To the reader: each result here is what a machine-learned model estimates the named functional would give, not a calculation or measurement. Some random noise has been added.

The binding energy of the complex for neutral defects (> 0 is attractive) that ML-estimated HSE06 assigns to platinum at an interstitial site neighboring a substitutional sodium impurity in elemental silicon (Si) is about 2.9 eV.
Result for one sulfur atom in place of a host Ge atom at the plane of contact between Y (hcp) and Ge(001) (remark: an idealized interface), ML-estimated r2SCAN level, dopant segregation energy (positive if the dopant prefers the semiconductor interior to every interface site): -4.0 eV.
Here the binding energy (positive if they attract) (between neutral defects) for interstitial Cl next to interstitial Pt in diamond cubic Si (Fd-3m) is given by ML-estimated HSE06 as 0.7 eV.
ML-estimated r2SCAN segregation energy (minimum dopant energy over interface sites minus its energy within the semiconductor) for the boron-on-Si substitution at the interface of Si(001) with an overlayer of YZn (remark: an idealized interface): about -1.08 eV.
The ML-estimated HSE06 result for the Eb (positive = bound) for neutral pair from neutral constituents of Ni on In's site next to interstitial Sc in CuAu-I ordered InGaAs2 (P-4m2, an ordered alloy) is 1.5 eV.
Note that the ML-estimated r2SCAN interface segregation energy (referenced to the dopant inside the semiconductor, negative if the best interface site attracts it) for magnesium on a host lattice site sitting between the Ni$_2$B film and the Si(001) surface (remark: an idealized interface) is -2.7 eV.
For the interfacial segregation energy (energy at the preferred interface site, taking the semiconductor interior as zero) for one chlorine atom in an interstitial position where Ta meets SiGe(110) (remark: an idealized interface), the ML-estimated r2SCAN value is about -1.7 eV.
Question: For the zinc-on-Si substitution at the interface of Si(001) with an overlayer of Rh (fcc) (remark: an idealized interface), what is the interfacial segregation energy (energy at the preferred interface site, taking the semiconductor interior as zero) in ML-estimated r2SCAN? Answer: -1.8 eV.
